Machine-learning estimates, not calculations

SiC (P63mc), vacancy-assisted As on C sites (with V_C) [-1], 4H
functional: ML-HSE06
migration barrier: 4.06 eV

wurtzite GaN, nearest-neighbour pair of Re on the Ga sublattice and the Ge-on-Ga substitution
functional: estimated HSE06
remark: shallow levels aren't counted
ε(+2/+1) referenced to the valence band edge: 2.09 eV